Estimated by a model fitted to DFT

Hf migration by the interstitial mechanism in SnO2 [P42/mnm] (rutile, charge +2) was studied in estimated DFT-r2SCAN, where its migration barrier equals 1.58 eV.
Within ML-predicted DFT-r2SCAN, vacancy-mediated Ca diffusion on the Zr sublattice in rocksalt ZrN is found to have a migration barrier of 3.72 eV.